ML-r2SCAN meta-GGA predicts that the (110) surface of Ba15CaSn8O32 [Cm] has an ionization energy of 4.30 eV.